| Formula | Space group | Theory | Hole mass (along c) [m_e] |
|---|---|---|---|
| K2MgTl2PbBr8 | Pm | ML-r2SCAN+rVV10 | 1.6 |
| BaMg2Sb2 | P-3m1 | ML-r2SCAN+rVV10 | 0.6 |
| LiPtRhO$_{4}$ | Imma, orthorhombic | ML-r2SCAN meta-GGA | 4 |
| ZnMn$_{2}$Br$_{6}$ | Pnnm, orthorhombic | ML-r2SCAN+U | 4 |
| Cs$_{2}$Ag$_{2}$TiSe$_{4}$ | P4$_{2}$/mcm, tetragonal | ML-r2SCAN+rVV10 | 1.5 |
| Cu$_{3}$Si$_{2}$H$_{6}$C$_{7}$N$_{11}$O$_{6}$ | P$\bar{1}$, triclinic | ML-r2SCAN meta-GGA | 6 |
| BaMgSbF$_{7}$ | P2$_{1}$/c, monoclinic | ML-r2SCAN meta-GGA | 10 |
| Mg30CrVS32 | P4/mmm | ML-r2SCAN+U | 6 |
| Ba$_{5}$O$_{4}$Se | I4/mmm, tetragonal | ML-r2SCAN+rVV10 | 4 |
| Ag$_{2}$GeTeS$_{2}$ | P$\bar{6}$2m, hexagonal | ML-r2SCAN+rVV10 | 0.9 |
| SrMg$_{3}$Zr$_{4}$Al$_{8}$N$_{16}$ | P3, trigonal | ML-r2SCAN meta-GGA | 3.0 |
| NaSb(NO3)F3 | Pbca | ML-r2SCAN meta-GGA | 8 |